Estimates for ideal, clean interfaces

an α-Pt₂Si(112)/cubic LaPt₂(100) stack was studied in ML-predicted r2SCAN+rVV10, where its work of separation equals 3.22 J/m².